Estimates, from a fitted model

For each compound: ML-estimated fundamental gap [eV]; ML-estimated volume per atom [Å³ per atom]; ML-estimated Debye temperature [K]; ML-estimated Young modulus [GPa]
Sn0.84Co0.16O2 = 3.21 11.5 520 240
O10Ru2SY2 = 1.42 12.3 440 140
GdSCl0.9Br0.1O4 = 5.97 16.2 320 65
Cd3Hg7LiLuTe12 = 0.70 33 140 34
Ba2Br7Pr = 5.18 33 160 32
AgLuO7P2 = 4.79 12.9 370 100
Ba2O15S3V2 = 2.40 13.3 370 75
C12H6B1.92N0.08O2Cr2 = 2.43 12.0 350 30
I6MoRb2 = 1.03 40 100 15
CoFeO2 = 2.52 10.5 460 150
CaMnP2 = 0.51 18.5 400 110
BFe3O9Te = 2.26 10.6 520 180
BiTeFe = 0.14 24 220 90
I3Na = 1.58 41 100 10
InP0.8Sb0.2 = 0.91 27 270 77
CdGaKS3 = 3.10 25 230 40